Estimated by a model fitted to DFT

cubic DyH2(111) grown on cubic C(111); ML-estimated r2SCAN+rVV10 (remark: this method failed a lab check: work of separation); work of separation (WoS): 3.7 J/m2
cubic TaC(100) grown on hexagonal SrAgP(10-14); ML-estimated r2SCAN+rVV10 (remark: this method failed a lab check: work of separation); work of separation (WoS): 1 J/m2
Ca(001)/ZnWO4(010); ML-estimated r2SCAN+rVV10 (remark: this method failed a lab check: a work of adhesion's change between two substrates); interfacial cleavage energy: 1.9 J/m2
fcc Ni(111) grown on rhombohedral Ba2BiSbO6(11-20); ML-estimated r2SCAN+rVV10 (remark: this method failed a lab check: work of separation); work of separation (WoS): 1.7 J/m2
hexagonal Pm(0001) grown on cubic BP(111)A; ML-estimated r2SCAN+rVV10 (remark: this method failed a lab check: work of separation); work of separation (WoS): 3.4 J/m2
bcc Li(110) grown on MAX-phase Ti2GaN(10-11); ML-estimated r2SCAN+rVV10; work of separation (WoS): 1.8 J/m2
fcc Au(100) grown on cubic Cu3TaSe4(110); ML-estimated r2SCAN+rVV10 (remark: this method failed a lab check: work of separation); work of separation (WoS): 1 J/m2
Pa-3 RuTe2(111) on P42/mnm FeGa3(111); ML-estimated r2SCAN+rVV10; work of separation (WoS): 2 J/m2
tetragonal Nb3B2(100) grown on fcc Au(111); ML-estimated r2SCAN+rVV10; work of separation (WoS): 3.3 J/m2
L10 MnPt(101) grown on grossite CaAl4O7(100); ML-estimated r2SCAN+rVV10 (remark: this method failed a lab check: work of separation); work of separation (WoS): 0.9 J/m2
monoclinic TaTe2(20-1) grown on rock-salt NaI(100); ML-estimated r2SCAN+rVV10 (remark: this method failed a lab check: work of separation); work of separation (WoS): 0.2 J/m2
fcc Pb(111) grown on cubic LaRu2(111); ML-estimated r2SCAN+rVV10; work of separation (WoS): 2 J/m2